Estimates only: a machine-learned model predicted what each named method would give, and no value below is a calculation or measurement. Some random noise has been added.

The short answer is that the ML-estimated r2SCAN+rVV10 work of separation (relaxed separated slabs minus the joined interface, per unit area, with the impurity on its preferred side) for the interface between Cr(110) and KCl(110) (rock salt structure) containing Cl impurities at 1.0e15 cm⁻² (remark: this method failed a lab check: a work of adhesion's change between two substrates) is 0.39 J/m2.
The predicted pair binding energy (energy of the isolated neutral defects minus that of the neutral pair) for Sc substituting for Mo and P on the Mo sublattice side by side in monolayer MoS2, using ML-estimated HSE06, is about 0.9 eV.
The relaxed film-substrate work of separation that ML-estimated r2SCAN assigns to Cd(0001) on V-ended SrVO3(001) (cubic perovskite structure) with 12.3 atoms/nm² of Cl between them (remark: not checked against measurements) is 0.6 J/m².
At the ML-estimated HSE06 level, the pair binding strength (energy by which the neutral pair lies below its separate neutral constituents) for the first-neighbour pair formed by substitutional Sn on the Mg site and Pd on the Mg sublattice in rock-salt MgO is 2.1 eV.
[ML-estimated r2SCAN] The work of separation (relaxed, with the impurity staying on whichever surface gives the lower energy) for a layer of Ta(110) on a substrate of Ni2Si(100) (Co2Si structure) with 7.7 Ti atoms per square nanometre sandwiched between them (remark: not checked against measurements) is 4.1 J/m2.
Within ML-estimated HSE06, the binding energy of the added interstitial for an interstitial N atom added to the dopant-decorated vacancy Be3V in Si (remark: all defects neutral) comes to about 4.0 eV.
Going by ML-estimated HSE06, the pair binding energy (energy of the isolated neutral defects minus that of the neutral pair) for Ni occupying one Al site and a single Cu atom replacing Al side by side in AlAs should be -0.13 eV.
With the ML-estimated r2SCAN functional, the relaxed work of separation (impurity left on the energetically preferred surface) for RuAl(110) in contact with W-ended WC(0001) (tungsten carbide structure) across an interface containing 1/3 ML of H (remark: not checked against measurements) works out to 3.81 J/m2.
The work of separation after relaxation that ML-estimated r2SCAN assigns to Nb-ended 211 MAX-type Nb2AlC(0001) covered first with 4.0e14 F atoms per square centimetre and then with In(101) (remark: not checked against measurements) is about 1.87 J/m2.
Evaluating the complex binding energy (sum of the two neutral formation energies minus that of the neutral pair) for β-Si3N4 containing an extra N atom between lattice sites and the Nb_Si substitutional defect as nearest neighbours with ML-estimated HSE06 gives about 4.3 eV.
System: the nearest-neighbour configuration of the Ta_Ge substitutional defect and B at a site normally held by Ge in Ge (Fd-3m); functional: ML-estimated HSE06; pairing energy (isolated neutral defects minus neutral pair, positive if bound): 0.8 eV.
We consider the In(101)/Mo-ended Mo2B(001) (CuAl2 structure) boundary decorated with N at a coverage of 0.55 ML (remark: not checked against measurements), for which the ML-estimated r2SCAN relaxed work of separation (impurity left on the energetically preferred surface) is 1.0 J/m2.
What does ML-estimated r2SCAN give for the relaxed film-substrate work of separation of a film of Ru(0001) on RuO2(101) (rutile structure) with Cr at an areal density of 8.2 nm^-2 at the interface (remark: not checked against measurements)? 2.7 J/m2.
With the ML-estimated HSE06 functional, the neutral complex binding energy for the nearest-neighbour pair of H at an interstitial site and the Sb-on-B substitution in zinc-blende BAs works out to 0.5 eV.
Result for Zn at an interstitial site bound to a single InV defect in germanium, ML-estimated HSE06 level, incremental binding energy (separate cluster and interstitial minus the combined complex, all neutral): 3.47 eV.
